crystal, symmetry, system, functional, remark, result
"Al–Nb–La–O glass (33.85 at.% Al, 3.85 at.% Nb, 0.77 at.% La and 61.54 at.% O)", -, -, ML-r²SCAN+rVV10, a learned potential made the glass, mass density 3.55 g cm⁻³
K4Rb5Mg4Zn2P7, P4/mmm, at 300 K, ML-r²SCAN+rVV10, -, phonon thermal conductivity of the isotopically pure crystal 1.35 W/(m K)
orthorhombic YbGe, "Pnma, orthorhombic", -, ML-r2SCAN, -, B0 62 GPa
triclinic Na2Li2Te3Se3(-111) surface, "P1, triclinic", from the bulk band edges, ML-HSE06, -, ionisation energy 5.29 eV
Si2Sc2O, P4/mmm, (100) surface, ML-r²SCAN+rVV10, -, surface energy γ 1.13 J/m2
interface of Pb0.5Sr0.5ZrO3 with lead hafnate on LSAT(001), -, -, an ML model of a dielectric-dependent hybrid with spin–orbit coupling, this method failed a lab check, ΔEv (first layer relative to the second layer) 0.23 eV
rhombohedral GeSi6C7, "R3, rhombohedral", -, "ML-r²SCAN, without spin-orbit coupling, over all directions", -, conduction-band effective mass 0.41 m0
tetragonal Ra2ZrO4, "I4/mmm, tetragonal", -, ML-r2SCAN, -, B0 108 GPa
film of zinc fluoride (100) on lithium iodide (100), -, -, ML-r²SCAN+rVV10 with HSE06 band edges, -, ΔEv (film relative to the substrate) -3.80 eV
trigonal Na3Pb2Br9, "P-3m1, trigonal", -, ML-r²SCAN+rVV10, -, ωp 1.40 eV
tetragonal MgIn2SnSb4, "I-42m, tetragonal", -, ML-r²SCAN and r²SCAN+rVV10, -, static dielectric constant ε0 15.3
gadolinium antimonide (100)/bismuth indate (100) junction, -, -, ML-r²SCAN+rVV10, this method failed a lab check, work of interfacial separation 1.33 J/m2
orthorhombic NiMnAsO4, "Cmcm, orthorhombic", -, ML-r²SCAN+U, -, shear modulus 59 GPa
"amorphous SiO2/HfO2 with a mixed-oxide dipole layer (50% La, 50% Na)", -, -, ML-r2SCAN, a learned potential made the glass; this method failed a lab check; the HfO2 is largely crystalline, threshold-voltage change (ΔVTH) -1.200 V
K7Zn3, P21/m, -, ML-HSE06, -, predicted band-gap energy 0.00 eV
RhNb2B2, P3221, "neutral B vacancy, B-rich", ML-r2SCAN, -, energy of formation 2.07 eV
hexagonal La6Cu4Re7Ir7, "P-6m2, hexagonal", -, ML-r2SCAN, -, ωp 2.18 eV
rhombohedral Ag2ZrTeO6, "R-3, rhombohedral", "Ag vacancy, in the growth regime where the defect forms most readily", ML-r²SCAN with HSE06 band edges, further charges may be stable, formation energy with the Fermi level at midgap 0.16 eV
SiAsTeSe glass (atomic ratio Si:As:Te:Se = 8:31:52:9), -, -, ML-HSE06, a learned potential made the glass, predicted electronic gap not counting tail states 1.53 eV
Ag(Se) alloy at 700 K, -, -, ML-r2SCAN, -, grain boundary segregation free energy -0.31 eV
cubic InK2Bi, "Fm-3m, cubic", -, ML-r²SCAN+rVV10, -, conduction-band effective mass 0.206 m0
tetragonal FeC5, "I4/mcm, tetragonal", "Fe/C site exchange, charge: 0", ML-r2SCAN, -, close anti-site pair energy 4.44 eV
tetragonal Sc4Al2Te3Se6, "P42/mnm, tetragonal", -, ML-r²SCAN and r²SCAN+rVV10, -, ε∞ 8.2
CdZnTe2(110)–palladium monogermanide interface, -, -, ML-r2SCAN, -, interfacial energy 0.80 J/m2
orthorhombic BaMgZr2O6(100) surface, "Imm2, orthorhombic", -, an ML model of the study of adsorption in HSE06 (starting from r²SCAN's structures), -, HSE06 ΔE_ads(F) 0.39 eV
orthorhombic Si3Se2S4, "Ibam, orthorhombic", -, ML-HSE06, -, predicted band-gap energy 3.16 eV
NiPd24Pt7, Pmc21, -, ML-r2SCAN, -, orientation-averaged linear expansion coefficient α(300 K) 11.1 ppm/K
cubic Cr2RhSn(110) surface, "F-43m, cubic", -, ML-r2SCAN, -, surface energy γ 1.43 J/m2
orthorhombic Ba3SnO4, "Pmn21, orthorhombic", Ag-for-Sn substitution, "an ML model of the study of a defect (r²SCAN, against HSE06's band edges, with one trapped carrier's self-interaction removed)", further charges may be stable, "defect formation energy (DFE) with EF at the center of the band gap, under defect-favoring growth conditions 1.53 eV"
CoMg on amorphous SiO2, -, -, ML-r2SCAN, a learned potential made the glass; this method failed a lab check, eWF 3.29 eV
amorphous Ta1O2.14N0.24 on GaP, -, -, ML-r²SCAN with hybrid band edges, a learned potential made the glass; this method failed a lab check, ΔEc (insulator relative to the semiconductor) 0.49 eV
rhombohedral K6UO6, "R-3, rhombohedral", -, ML-r2SCAN, -, predicted band-gap energy 2.36 eV